Estimated by a model fitted to DFT

According to ML-estimated HSE, a pair made of a missing In atom and a K interstitial defect in bixbyite indium oxide has a binding energy (positive if they attract) (between neutral defects) of 1.93 eV.
At the ML-predicted r²SCAN level, v_O-mediated P_O diffusion in anatase titanium dioxide (charge state +1) shows a migration barrier of 2.04 eV.
According to surrogate HSE, a pair made of a substitutional N impurity at the O site and a substitutional P impurity at the O site in beta-gallium oxide in C2/m has a binding energy (positive if they attract) (N_O(-1) + P_O(+1) → N_O–P_O(0)) of 1.75 eV.
At the surrogate HSE level, a pair made of a substitutional Ga impurity at the Hf site and a substitutional I impurity at the O site in ordered Hf0.5Zr0.5O2 in Pc (an ordered alloy) shows a binding energy (positive if they attract) (Ga_Hf(+1) + I_O(+5) → Ga_Hf–I_O(+6)) of 2.69 eV.
According to estimated HSE, a pair made of a substitutional La impurity at the W site and a substitutional P impurity at the W site in 2H-tungsten diselenide in P6_3/mmc has a binding energy (positive if they attract) (Fermi level at the conduction band's bottom) of -0.18 eV.
At the ML-predicted HSE level, a pair made of a substitutional N impurity at the Si site and a substitutional S impurity at the C site in 4H-silicon carbide in P6_3mc shows a binding energy (positive if they attract) (N_Si(0) + S_C(+1) → N_Si–S_C(+1)) of 3.08 eV.
At the ML-predicted HSE level, a pair made of a substitutional S impurity at the Ge site and a substitutional S impurity at the Si site in zinc-blende Si0.5Ge0.5 in F-43m (an ordered alloy) shows a binding energy (positive if they attract) (between neutral defects) of 1.8 eV.
According to ML-estimated HSE, Cl on N's site next to interstitial Be in wurtzite AlN in P63mc has a binding energy (positive if they attract) (Fermi level at the conduction band's bottom) of 0.63 eV.
According to estimated HSE, As migration by the interstitial mechanism in ZrO2 in P21/c (monoclinic, charge +1) has a migration barrier of 2.7 eV.
According to surrogate HSE, Al on B's site next to interstitial Ni in h-BN in P63/mmc has a binding energy (positive if they attract) (Al_B(0) + Ni_i(+2) → Al_B–Ni_i(+2)) of 0.56 eV.
At the ML-estimated HSE level, a pair made of substitutional In and a Na interstitial defect in Ge (germanium) shows a binding energy (positive if they attract) (between neutral defects) of 1.17 eV.
At the surrogate HSE level, Be on Si's site next to O on N's site in β-Si3N4 in P63/m shows a binding energy (positive if they attract) (Fermi level at the valence band's top) of 1.08 eV.
At the surrogate HSE level, Sn on Al's site next to interstitial Cr in α-Al2O3 in R-3c shows a binding energy (positive if they attract) (Sn_Al(+1) + Cr_i(+1) → Sn_Al–Cr_i(+2)) of -0.31 eV.
At the estimated HSE level, a pair made of a substitutional P impurity at the O site and a substitutional Sb impurity at the Ce site in ceria (CeO2) in Fm-3m (remark: shallow levels aren't counted) shows a transition level above valence band (0/-2) of 3.25 eV.
At the estimated HSE level, a pair made of a substitutional Ti impurity at the Mg site and a Cl interstitial defect in MgO (magnesium oxide) shows a binding energy (positive if they attract) (Ti_Mg(+1) + Cl_i(-1) → Ti_Mg–Cl_i(0)) of 1.21 eV.
At the ML-HSE level, a pair made of substitutional Ag and a Ni interstitial defect in diamond (carbon) shows a binding energy (positive if they attract) (Fermi level at mid-gap) of 4.06 eV.
At the estimated HSE level, a pair made of a substitutional Ba impurity at the Ga site and a substitutional Si impurity at the P site in GaP (gallium phosphide) shows a binding energy (positive if they attract) (Ba_Ga(0) + Si_P(-1) → Ba_Ga–Si_P(-1)) of 0.23 eV.
According to ML-HSE, a pair made of a substitutional Nb impurity at the Hf site and a F interstitial defect in monoclinic hafnium oxide (remark: shallow levels aren't counted) has a transition level above valence band (0/-1) of 3.97 eV.
According to ML-HSE, v_O-mediated P_O diffusion in hexagonal lanthanum oxide (charge state +3) has a migration barrier of 1.37 eV.
According to estimated HSE, a pair made of a Be interstitial defect and a F self-interstitial in cubic calcium fluoride has a binding energy (positive if they attract) (Be_i(0) + F_i(-1) → Be_i–F_i(-1)) of 0.22 eV.
According to ML-predicted HSE, a pair made of a substitutional Be impurity at the Ga site and a substitutional Hf impurity at the Ga site in GaAs (gallium arsenide) has a binding energy (positive if they attract) (Be_Ga(-1) + Hf_Ga(+1) → Be_Ga–Hf_Ga(0)) of 0.32 eV.
At the estimated HSE level, a pair made of a substitutional W impurity at the Ga site and a substitutional Zn impurity at the Ga site in GaN (gallium nitride) shows a binding energy (positive if they attract) (W_Ga(+2) + Zn_Ga(-1) → W_Ga–Zn_Ga(+1)) of 1.04 eV.
According to ML-HSE, a pair made of a substitutional I impurity at the N site and a missing Si atom in sinoite (disilicon dinitride oxide) has a binding energy (positive if they attract) (Fermi level at mid-gap) of 6.41 eV.
At the ML-predicted HSE level, Se on S's site next to interstitial S in 2H-WS2 in P63/mmc shows a binding energy (positive if they attract) (Se_S(0) + S_i(0) → Se_S–S_i(0)) of -0.04 eV.
At the estimated HSE level, a pair made of a substitutional Hf impurity at the Si site and a missing O atom in zircon (ZrSiO4) shows a binding energy (positive if they attract) (Hf_Si(0) + v_O(-2) → Hf_Si–v_O(-2)) of 0.95 eV.
According to surrogate r²SCAN, I_i diffusion in α-quartz silica (charge state +3) has a migration barrier of 0.87 eV.
According to estimated HSE, a pair made of a substitutional La impurity at the Sc site and a Sc self-interstitial in cubic scandium oxide (remark: shallow levels aren't counted) has a transition level above valence band (+1/0) of 5.05 eV.
At the ML-estimated r²SCAN level, v_Ga-mediated Ta_Ga diffusion in GaSb (gallium antimonide) (charge state -1) shows a migration barrier of 1.99 eV.
At the ML-predicted HSE level, a pair made of substitutional Mg and a Cl interstitial defect in Si (silicon) (remark: shallow levels aren't counted) shows a transition level above valence band (+1/0) of 0.35 eV.
At the ML-HSE level, Lu_i diffusion in rhombohedral yttrium oxyfluoride (charge state +3) shows a migration barrier of 2.11 eV.
At the surrogate HSE level, a pair made of a substitutional Be impurity at the In site and an O interstitial defect in InP (indium phosphide) shows a binding energy (positive if they attract) (Be_In(-1) + O_i(0) → Be_In–O_i(-1)) of 0.41 eV.
According to surrogate r²SCAN, v_Ti-mediated F_Ti diffusion in C54 titanium disilicide has a migration barrier of 3.59 eV.